Machine-learning estimates, not calculations

Si-I, Zn on Si's site next to interstitial N by ML-HSE06 → binding energy when E_F lies at the conduction band's bottom 0.77 eV
InGaAs2 (space group P-4m2), W interstitial with charge +4, ordered zinc-blende by ML-HSE06 → rate-limiting migration barrier 1.43 eV
zinc-blende ZnS, Ge substituting Zn and migrating via a Zn vacancy in charge state 0 by ML-r2SCAN → migration enthalpy 1.8 eV
wurtzite GaN, Cl substituting for N next to F in place of one N atom by ML-predicted HSE06 → association energy for Cl_N(+2) + F_N(0) → Cl_N–F_N(+2) 0.76 eV
monoclinic ZrO2 (space group P21/c), P-on-O substitution with a single Nb atom replacing Zr as its nearest neighbour by estimated HSE06 (remark: shallow levels aren't counted) → transition level above valence band (+8/+6) 1.25 eV
B1 MgO, complex of germanium replacing a magnesium atom and a Cu_i interstitial by ML-estimated HSE06 → binding energy for all-neutral constituents 1.3 eV
ferroelectric orthorhombic HfO2, Ca at a site normally held by Hf and a single C atom replacing Hf on neighbouring sites by ML-predicted HSE06 (remark: shallow levels aren't counted) → (+2/+1) level measured from the valence band maximum 0.77 eV
Ni (space group Fm-3m), vacancy-mediated O_Ni (V_Ni partner), fcc by ML-estimated r2SCAN → rate-limiting migration barrier 0.96 eV